Calculated results with some random noise added

alpha-quartz GeO2, complex of Hf replacing a Ge atom and P replacing a Ge atom / approximate HSE06 / pair binding energy for a Fermi level at mid-gap 0 eV
β-Ga2O3, Cl on O's site next to Hf on Ga's site / approximate HSE06 / energy released by the reaction Cl_O(+1) + Hf_Ga(+1) → Cl_O–Hf_Ga(+2) -0.76 eV